# Values estimated by a neural network

formula	space group	system	method	remark	result
Ba2Sr3Ca	C2/c	-	ML-DFT-r2SCAN	-	formation energy 0.03 eV/atom
YPd	Pnma	-	ML-DFT-r2SCAN	-	formation energy -0.91 eV/atom
monolayer SnSe2 supported on Os(0001)	-	-	ML-r2SCAN+rVV10 with HSE06 band edges	this method failed a lab check	electron barrier 0.32 eV
LaAg2GaZn	P4/nmm	-	ML-DFT-r2SCAN	-	plasma frequency 4.65 eV
lithium niobate-structured LiTaO3(11−20) covered by Sn(100)	-	-	ML-r2SCAN+rVV10 with HSE06 band edges	-	electron barrier 0.99 eV
Ca8AlGa4Cu12Pd3	P4/mmm	-	ML-DFT-r2SCAN	-	plasma frequency 4.08 eV
Sr2LaRuO6(110) surface	Pnma	from the bulk band edges	ML-DFT-r2SCAN	-	ionization potential 4.14 eV
K0.5Na0.5Ta0.5Sb0.5O3/Sr0.5Pb0.5Sn0.5Ti0.5O3 heterostructure, (001) orientation, at the in-plane lattice constant of KNbO3	-	-	an ML model of a dielectric-dependent hybrid with spin–orbit coupling	this method failed a lab check	electron barrier from the first layer into the second 0.01 eV
RbC4O3SF9	P21/c	-	ML-r2SCAN+rVV10	-	electron effective mass 4.2 m_e
Ge(SeO4)2(0001) surface	P-3	from the bulk band edges	ML-r2SCAN+U	-	ionization potential 9.80 eV
K2ZnSb(SH)S3	P-1	point defect I_S	ML-DFT-HSE06	further charges may be stable	transition level above valence band (0/-1) 2.33 eV
platinum	-	Zr at infinite dilution	ML-DFT-r2SCAN	-	heat of solution from its element -4.37 eV
ScPt/Ge(111)	-	-	ML-DFT-r2SCAN	-	interface energy 0.35 J/m²
C20H36N4O4P2S4	P-1	-	ML-DFT-HSE06	-	predicted band gap 3.58 eV
cubic SrTe(100)/cubic GeTe(100) interface	-	-	ML-r2SCAN+rVV10 with HSE06 band edges	-	valence offset (film less substrate) -1.02 eV
In0.25Al0.75N/Al0.125Ga0.875N on AlN(0001)	-	-	ML-HSE06 with spin–orbit coupling	this method failed a lab check	hole barrier from the first layer into the second -0.06 eV
BaSr2Sn6O9	Cmm2	-	ML-DFT-r2SCAN	-	shear modulus 21.9 GPa
Ac4Bi2Te	I-42d	-	ML-r2SCAN+rVV10	-	formation energy -1.22 eV/atom
antifluorite-structured Li2O(111) covered by TiAl(101)	-	-	ML-r2SCAN+rVV10 with HSE06 band edges	-	electron barrier 4.85 eV
Ag6Mg3P4S16	C2/c	-	ML-DFT-r2SCAN	-	bulk modulus 41.9 GPa
Y2TeSe2	Immm	-	ML-DFT-r2SCAN	-	electronic permittivity by r2SCAN 6.73
AlNiTaSn	F-43m	-	ML-DFT-HSE06	-	predicted band gap 0.00 eV
TlCoTeF6	P-4m2	-	ML-r2SCAN+U	-	hole mass 8.6 m_e
Ba3ZnNb2O9	P-3m1	Sc on Ba's site	ML-DD-RSH-CAM	further charges may be stable	transition level above valence band (+1/0) 4.70 eV